Estimates, from a fitted model

Table. ML-estimated Debye temperature [kelvins].
Sb2Sn, 200
CF2Fe2Sr2Ti2, 354
Ba5Ag16S13, 188
SmIrGe0.9Si0.1, 265
cubic BaCu3O12Ru4 (space group Im-3), 475
La8Mo2W4, 150
Sc0.15As0.85S, 217
tetragonal MnH2 (manganese dihydride) (space group P42/mnm), 533
ClPb2, 126
Mo4Ga18.9S2.1, 293
Ni0.1Tb0.9PtSb, 251
SrAl0.94Ga0.06Ge, 256
Zr2Te3, 235
NaNd3GeO7, 409
Ba2TbReO6, 395
Al4OSi2, 516